Estimates, from a fitted model

Columns: ML-estimated indentation hardness [GPa]; ML-estimated highest phonon frequency [wavenumbers]
B4O: 33 1213
B₄Ni₃: 19 843
Zr₁.₉₆Hf₀.₀₄BaPt: 3.3 204
MnH₄Br₂O₅: 1.3 2469
Be₀.₆Co₀.₄: 8 665
Pd₂.₈₂Zn₀.₁₈Pb: 3.0 199
FeOsNiPd: 2.9 263
I2O7 (C2/c): 3.2 912
HoAlSi: 4.8 384
Se₁.₁In₀.₉: 1.6 197
MoBN: 24 878
Cd₉CoNi₁₀: 3.5 264
LaHo₂Fe₃B₉: 19 855
NdRh₂.₈₈N₀.₁₂B: 5.1 529
Cs6Rb2Bi6Se13: 0.9 171
Dy0.2Ho0.8Al3C3: 11 817
KSbO2: 1.8 627
Ga₁.₇₁Fe₀.₂₉O₃: 10 758
Zn₀.₀₁Cd₀.₉₉Te: 0.60 153
C₃N (Cmmm, no. 65): 16 2051
NaNdO₂: 4.6 447
Ca₃As₆N₈O₆: 5.0 1008
YFe4V: 7.0 324
CoNi₂Zr₄: 7.3 258
Co₂MoSi₄: 11 435
BaLaBi₂O₆: 4.6 595
HoPbB₄: 12 932
Bi₀.₇₈La₀.₂₂FeO₃: 6.2 677
Ti₀.₅₃Hf₀.₄₇C: 27 656
V₂TeC: 5.7 691
Yb₃Ge₂: 3.1 201
Rb₃SbO₃ (P2₁3, no. 198): 1.4 588